Estimates from a network trained on simulations (not simulated directly):

ZrW2Pt (Cmcm) was studied in ML-r2SCAN, where its resistivity ρ at 300 K equals 32 μΩ-cm. Zn/Si0.5Ge0.5 on GaAs(110) was studied in ML-HSE06 with spin–orbit coupling (remark: this method failed a lab check), where its conduction band step from Zn to Si<sub>0.5</sub>Ge<sub>0.5</sub> equals -0.1 eV. amorphous La53Si47 oxynitride with 20% N was studied in an ML model of a learned potential, where its density equals 4.9 g/cm^3. CsRbMgBr4 (I4mm) was studied in ML-r2SCAN+rVV10, where its heat of formation equals -1.9 eV/atom. A (010)-oriented surface of Ag<sub>2</sub>Ge<sub>9</sub>Y<sub>3</sub> (Pmmn) was studied in ML-r2SCAN, where its vacuum work function equals 4.2 eV. Within ML-r2SCAN, crystalline Ni<sub>3</sub>Pt on top of a-Al<sub>2</sub>O<sub>3</sub> (remark: a learned potential made the glass; this method failed a lab check) is found to have a gate electrode EWF of 5.0 eV. ordered GaSe<sub>0.5</sub>S<sub>0.5</sub> (P-3m1) (at 300 K) was studied in ML-r2SCAN+rVV10, where its isotopically pure κ<sub>ph</sub> equals 20 W/(m K). Within ML-r2SCAN, FePt4Sn3 (R3) is found to have an elastic shear modulus of 30 GPa. Within ML-HSE06, a (001)-oriented surface of CaCd<sub>3</sub>O<sub>7</sub>Zn<sub>3</sub> (I-42m) (from the bulk band edges) is found to have an E<sub>vac</sub> − E<sub>VBM</sub> of 5.9 eV. Within ML-r2SCAN+rVV10 with HSE06 band edges, the ScAlN<sub>2</sub>(010) [wurtzite (10-10)]/SrO(100) heterointerface is found to have a valence band step from SrO to ScAlN<sub>2</sub> of 1.8 eV. Within ML-HSE06, Fr4Na4BAs3O12 (P1) is found to have an estimated band gap of 4.8 eV. CdK<sub>4</sub>P<sub>2</sub>Rb<sub>2</sub>Te (P2/c) was studied in ML-r2SCAN, where its elastic shear modulus equals 8 GPa.